1. lanthanum pyrosilicate [P4₃2₁2], neutral missing La atom, La-rich regime: ML-DFT-r2SCAN defect formation energy 15.07 eV